Within ML-r2SCAN with HSE06's shift, a-As19P9Te72 (remark: a learned potential made the glass; this method failed a lab check) is found to have a predicted Tauc gap of 0.58 eV.
Within ML-r2SCAN with HSE06's shift, a-Sr53Te47 (remark: a learned potential made the glass; this method failed a lab check) is found to have a predicted Tauc gap of 2.38 eV.
amorphous 88.3SiO2–7.3B2O3–4.5P2O5 (mol%) was studied in ML-r2SCAN with HSE06's shift (remark: a learned potential made the glass; this method failed a lab check), where its predicted Tauc gap equals 8.09 eV.
amorphous Hf73Co27 oxide was studied in ML-r2SCAN with HSE06's shift (remark: a learned potential made the glass; this method failed a lab check), where its predicted Tauc gap equals 4.34 eV.
amorphous 46Nb2O5–32.1HfO2–21.9SrO (mol%) was studied in ML-r2SCAN with HSE06's shift (remark: a learned potential made the glass; this method failed a lab check), where its predicted Tauc gap equals 4.36 eV.
amorphous 73SiO2–21MgO–6TiO2 (mol%) was studied in ML-r2SCAN with HSE06's shift (remark: a learned potential made the glass; this method failed a lab check), where its predicted Tauc gap equals 4.67 eV.
amorphous 74.3ZrO2–14.3Y2O3–11.4HfO2 (mol%) was studied in ML-r2SCAN with HSE06's shift (remark: a learned potential made the glass; this method failed a lab check), where its predicted Tauc gap equals 5.18 eV.
amorphous Hf47Ca22Mg20Ge11 oxide was studied in ML-r2SCAN with HSE06's shift (remark: a learned potential made the glass; this method failed a lab check), where its predicted Tauc gap equals 5.40 eV.
a-Si35Pb41S24 was studied in ML-r2SCAN with HSE06's shift (remark: a learned potential made the glass; this method failed a lab check), where its predicted Tauc gap equals 0.88 eV.
Within ML-r2SCAN with HSE06's shift, amorphous 69.2SiO2–22.7BaO–5.4Al2O3–2.7P2O5 (mol%) (remark: a learned potential made the glass; this method failed a lab check) is found to have a predicted Tauc gap of 6.53 eV.
Within ML-r2SCAN with HSE06's shift, a-V42Te44Se14 (remark: a learned potential made the glass; this method failed a lab check) is found to have a predicted Tauc gap of 1.37 eV.
Within ML-r2SCAN with HSE06's shift, amorphous 50.9Al2O3–15.8B2O3–24.6GeO2–8.8Y2O3 (mol%) (remark: a learned potential made the glass; this method failed a lab check) is found to have a predicted Tauc gap of 5.40 eV.
amorphous 60HfO2–22SrO–18SiO2 (mol%) was studied in ML-r2SCAN with HSE06's shift (remark: a learned potential made the glass; this method failed a lab check), where its predicted Tauc gap equals 5.71 eV.
Within ML-r2SCAN with HSE06's shift, amorphous 72.4Al2O3–27.6HfO2 (mol%) (remark: a learned potential made the glass; this method failed a lab check) is found to have a predicted Tauc gap of 5.95 eV.
Within ML-r2SCAN with HSE06's shift, a-Si0.52Hf0.48O0.8N0.8 (remark: a learned potential made the glass; this method failed a lab check) is found to have a predicted Tauc gap of 3.88 eV.
a-Sb15Ge15S63Se7 was studied in ML-r2SCAN with HSE06's shift (remark: a learned potential made the glass; this method failed a lab check), where its predicted Tauc gap equals 2.14 eV.
Within ML-r2SCAN with HSE06's shift, a-As32Ge12S50Te6 (remark: a learned potential made the glass; this method failed a lab check) is found to have a predicted Tauc gap of 1.76 eV.
amorphous 51.5Ta2O5–48.5TiO2 (mol%) was studied in ML-r2SCAN with HSE06's shift (remark: a learned potential made the glass; this method failed a lab check), where its predicted Tauc gap equals 4.34 eV.
a-Hf45Se26Ta29 was studied in ML-r2SCAN with HSE06's shift (remark: a learned potential made the glass; this method failed a lab check), where its predicted Tauc gap equals 2.70 eV.
amorphous La51W28Si12Ge9 oxide was studied in ML-r2SCAN with HSE06's shift (remark: a learned potential made the glass; this method failed a lab check), where its predicted Tauc gap equals 4.58 eV.
Within ML-r2SCAN with HSE06's shift, amorphous 17.6Al2O3–34.1HfO2–24.7ZrO2–23.5TiO2 (mol%) (remark: a learned potential made the glass; this method failed a lab check) is found to have a predicted Tauc gap of 4.39 eV.
Within ML-r2SCAN with HSE06's shift, a-Sb57Ga10Te33 (remark: a learned potential made the glass; this method failed a lab check) is found to have a predicted Tauc gap of 0.33 eV.
Within ML-r2SCAN with HSE06's shift, amorphous 84.4ZrO2–13.3Y2O3–2.3B2O3 (mol%) (remark: a learned potential made the glass; this method failed a lab check) is found to have a predicted Tauc gap of 5.16 eV.
amorphous 62.1SiO2–22.1K2O–15.9B2O3 (mol%) was studied in ML-r2SCAN with HSE06's shift (remark: a learned potential made the glass; this method failed a lab check), where its predicted Tauc gap equals 6.36 eV.